Estimated by a model fitted to DFT

| formula | theory | remark | result |
|---|---|---|---|
| Ti5Se4 (110) on top of Ba2ZnAs2 (010) | surrogate r2SCAN+rVV10 | this method failed a lab check: work of separation | work of separation (WoS) 0.69 J/m2 |
| RhTe (10-10) on top of NbAu2 (10-11) | surrogate r2SCAN+rVV10 | - | work of separation (WoS) 1.7 J/m2 |
| Cmcm ZrGe2(001) on Pnma Ca2Sn(001) | surrogate r2SCAN+rVV10 | this method failed a lab check: work of separation | work of separation (WoS) 1.42 J/m2 |
| Sb (0001) on a FeB-structured ZrSi (111) substrate | surrogate r2SCAN+rVV10 | this method has passed no lab check, and failed one on pairs that react | interfacial cleavage energy 1.09 J/m2 |
| Fm-3m HgF2(110) on Pmc21 InGaN2(100) [wurtzite (11-20)] | surrogate r2SCAN+rVV10 | - | work of separation (WoS) 1.77 J/m2 |
| RbO (011) on top of cubic ZrO2 (110) | surrogate r2SCAN+rVV10 | - | work of separation (WoS) 0.49 J/m2 |
| Fm-3m NdTe(100) on F-43m BP(100) | surrogate r2SCAN+rVV10 | this method failed a lab check: work of separation | work of separation (WoS) 2.06 J/m2 |
| Fd-3m YNi2(110) on P63/mmc ZrNi3(10-10) | surrogate r2SCAN+rVV10 | - | work of separation (WoS) 3.95 J/m2 |